Machine-learning estimates, not calculations

{"compound": "beta-Ga₂O₃", "system": "Cuᵢ-Ca_Ga complex", "method": "estimated HSE06", "remark": "shallow levels aren't counted", "charge-state transition level (0/+) under the CBM [eV]": 1.9}